Surrogate-model predictions

compound & symmetry & system & method & remark & result \\
\hline
monoclinic IGZO (InGaZnO$_{4}$) & No. 10 & pair made of Ti incorporated on the Ga sublattice and Cd incorporated on the Ga sublattice, alloy in an ordered configuration & surrogate hybrid DFT (HSE06) & shallow levels aren't counted & donor level (+/0) above E$_{v}$ 0.31 eV \\
rhombohedral lanthanum aluminate & No. 167 & pair made of an interstitial C atom and Na incorporated on the Al sublattice & ML-hybrid DFT (HSE06) & shallow levels aren't counted & transition level (4+/2+) above E$_{v}$ 0.25 eV \\